Compound, Space group, System, Method, Remark, Result
MgZn₆Y₈, No. 148, -, ML-r²SCAN, -, shear modulus 28.6 GPa
HgRh2Se4, Fd-3m, "neutral Se vacancy, Se-rich", ML-r²SCAN, -, ΔEf 2.16 eV
"GaP–In₀.₁₂₅Al₀.₈₇₅P heterointerface, coherently strained to (001)-oriented AlAs₀.₉₃₇₅Sb₀.₀₆₂₅", -, -, ML-HSE06 + spin-orbit coupling, this method failed a lab check, conduction band offset ΔEc (positive if lower in the first layer) -0.15 eV
Na₂MnSnS₄, No. 10, -, ML-r²SCAN+rVV10, -, K0 55 GPa
LaS₂ (lanthanum disulphide), No. 62, "Se_S, at the chemical potential limit most favorable to the defect", ML-r²SCAN with HSE06 band edges, further charges may be stable, formation energy for EF in the middle of the band gap 0.04 eV
a-Al₂₉.₁Si₇.₈Ba₁.₉O₆₁.₂, -, -, ML-r²SCAN+rVV10, a learned potential made the glass, energy of formation -3.17 eV per atom
Y2Cr14Re7Si43Pt3, Pmm2, -, ML-r²SCAN, -, K0 195 GPa
V₇H₇SbBr₂O₄, No. 2, -, ML-r²SCAN+rVV10, -, effective mass of a hole (m*h) 11.9 m0
"Hg₀.₃₁₂₅Zn₀.₆₈₇₅Se–GaAs₀.₅Sb₀.₅ heterointerface, coherently strained to (001)-oriented AlP", -, -, ML-HSE06 + spin-orbit coupling, this method failed a lab check, valence band offset ΔEv (positive if lower in the second layer) -1.14 eV
LuV3O9, C2/c, (101) surface, ML-r²SCAN, -, r2SCAN-calculated nitrogen adsorption energy ΔE_N 2.32 eV
Be(0001) on SnO2(100) (rutile structure), -, -, ML-r²SCAN+rVV10, this method failed a lab check, interface separation energy 2.86 J/m²
film of Zn₂SnO₄(001) [spinel (100)] on hexagonal CdS(10-10), -, -, ML-r²SCAN+rVV10, this method failed a lab check, work of separation per unit area 0.93 J/m²